Estimated by a model fitted to DFT

| Crystal | Method | Remark | Ideal work of separation [J m-2] |
|---|---|---|---|
| P63/mmc Ti (0001) on Pbcm CaNb2O4 (010) | ML-r2SCAN+rVV10 | this method failed a lab check: work of separation | 1.3 |